Neural-network predictions (not simulated directly):

When intermetallic Ni9RuAl2 [P422] is calculated with ML-r2SCAN, the formation energy is -0.24 eV per atom.
We ran ML-r2SCAN+rVV10 on RbBiTiSe4 [P-4n2] and found that its estimated band gap is 1.32 eV.
We ran ML-r2SCAN on Sr3Li6Si2SnSe12 [R3m] and found that its hole mass is 1.38 m_e.
We ran ML-r2SCAN+rVV10 on the (0001) face of niobium sodium nitride (Nb5Na2N3) [R-3m] and found that its surface energy is 0.65 J/m².
We ran ML-r2SCAN on ZnGe3C2N2 [P-4m2] and found that its electronic permittivity by r2SCAN is 6.64.
When a LaMg3 (110) (Fm-3m)/ruthenium (0001) (P63/mmc) stack is calculated with ML-r2SCAN+rVV10 (remark: this method failed a lab check), the work of separation is 3.36 J/m².
We ran ML-r2SCAN+rVV10 on TaCH glass (atomic ratio Ta:C:H = 6:84:10, density 2.895 g/cm³) (remark: a learned potential made the glass) and found that its Young's modulus is 551 GPa.
We ran ML-r2SCAN+rVV10 on a ditungsten carbide (010) (Pbcn)/Hf5Te4 (110) (I4/m) stack (remark: this method failed a lab check) and found that its work of separation is 2.52 J/m².